| formula | symmetry | system | functional | remark | result |
|---|---|---|---|---|---|
| CrRu4Rh2Al | R-3m | - | ML-r2SCAN meta-GGA | - | shear modulus 129 GPa |
| hexagonal La10Si8O3 (10-10) on cubic ZnTe (110) | - | - | ML-r2SCAN+rVV10 | this method failed a lab check | work of separation 1.16 J/m² |
| lizardite (Mg3Si2O5(OH)4) | P31m, trigonal | - | ML-r2SCAN+rVV10 | without LO-TO splitting | highest zone-center phonon frequency 3775 cm-1 |
| In0.5625Ga0.4375As/Hg0.125Cd0.875S on InP(001) | - | - | ML-HSE06 + spin-orbit coupling | this method failed a lab check | hole barrier from the first layer into the second 1.22 eV |
| TiV3Mo4 | P4/mmm | - | ML-GGA-PBEsol | - | shear modulus 43.7 GPa |
| SrY2Se4 | Pnma | - | ML-r2SCAN meta-GGA | - | hole mass 0.75 m_e |
| aluminum thiophosphate(001) slab | I222, orthorhombic | from the bulk band edges | ML-HSE06 hybrid DFT | - | ionization energy 6.82 eV |
| CrMo31O48 | R3 | Cl on O's site | ML-r2SCAN with HSE06 band edges | further charges may be stable | transition level above valence band (+1/0) 1.69 eV |
| Th3SnP6O14 | Ima2, orthorhombic | - | ML-r2SCAN meta-GGA | - | formation energy -2.61 eV/atom |
| Ba6Sb3O | Cmc21 | (010) surface | ML-r2SCAN meta-GGA | - | work function 2.21 eV |
| amorphous GeSiSeS (atomic ratio Ge:Si:Se:S = 30:8:40:22) | - | - | ML-r2SCAN with HSE06's shift | a learned potential made the glass; this method failed a lab check | predicted Tauc gap 1.63 eV |
| SrCaZnIn | F-43m, cubic | - | ML-r2SCAN meta-GGA | - | shear modulus 19.9 GPa |
| Zr2SbSe2 | P2_1/m, monoclinic | - | ML-HSE06 hybrid DFT | - | predicted band gap 0.00 eV |
| Ag (001) on TiSi-terminated Ti5Si3 (10−11) (Mn5Si3 type) | - | - | ML-r2SCAN+rVV10 | this method failed a lab check | work of separation 2.32 J/m² |
| YBiO3 | R3c, rhombohedral | - | ML-r2SCAN meta-GGA | - | mean lattice thermal conductivity with one isotope of each element at 300 K by the Boltzmann equation in r2SCAN 3.4 W/(m K) |
| CH2O2(320) slab | Pna2_1, orthorhombic | - | an ML model of the study of adsorption in HSE06 (starting from r2SCAN's structures) | - | adsorption energy of O by HSE06 3.15 eV |
| Rb2Ti18Rh3C9N8(10-11) slab | P-3m1, trigonal | - | ML-r2SCAN meta-GGA | - | work function 3.10 eV |
| Si2(CN2)N2 | Aea2 | Si on N's site | ML-HSE06 hybrid DFT | further charges may be stable | transition level above valence band (0/-1) 3.73 eV |
| RuBi6PtI12 | R-3, rhombohedral | - | ML-r2SCAN+rVV10 | - | hole mass 3.6 m_e |
| amorphous Al80Fe16Hf4 oxynitride with 5% N | - | - | ML-r2SCAN meta-GGA | a learned potential made the glass | static dielectric constant 10.1 |
| NbCoRu(103) slab | I4mm, tetragonal | - | ML-r2SCAN meta-GGA | - | surface energy 2.56 J/m2 |
| ordered Cs0.5Li0.5InI4 | P-3, trigonal | - | ML-r2SCAN+rVV10 | - | hole mass 2.20 m_e |
| BaInGaF6 | P3m1, trigonal | Fe substitutional on Ga (FeGa) | ML-r2SCAN with HSE06 band edges | further charges may be stable | transition level above valence band (0/-1) 2.51 eV |
| Fr4AgI3 | P4/mmm, tetragonal | neutral I vacancy (VI), I-rich | ML-r2SCAN+rVV10 | - | formation energy 3.58 eV |
| ordered Ba1.5Ca0.5Mg | Cccm, orthorhombic | - | ML-r2SCAN meta-GGA | - | bulk modulus 13.4 GPa |
| Tb2O2Te | P-3m1 | (10-10) surface, from the bulk band edges | ML-r2SCAN meta-GGA | 4f levels left out | ionization energy 4.80 eV |
| Y6CS2N2 | P-31m | (0001) surface | ML-r2SCAN meta-GGA | - | work function 4.12 eV |
| nickel containing dissolved calcium at 750 kelvin | - | - | ML-r2SCAN meta-GGA | - | free energy of segregation to grain boundaries -1.60 eV |
| InAlAs2 (001)–ZrOs interface | - | - | ML-r2SCAN with HSE06 band edges | this method failed a lab check | electron barrier 0.45 eV |
| LaAgOSe(100) slab | P4/nmm, tetragonal | from the bulk band edges | ML-HSE06 hybrid DFT | - | ionization energy 4.73 eV |
| ZnSe1−xTex (x = 0.75)/CdxMg1−xSe (x = 0.375), strained to GaSb (001) | - | - | ML-HSE06 + spin-orbit coupling | this method failed a lab check | electron barrier from the first layer into the second -0.39 eV |
| amorphous Si–Sr–O–N (23 at.% Si, 20.4 at.% Sr, 37.4 at.% O and 19.3 at.% N) | - | - | ML-r2SCAN meta-GGA | a learned potential made the glass | formation energy -2.47 eV/atom |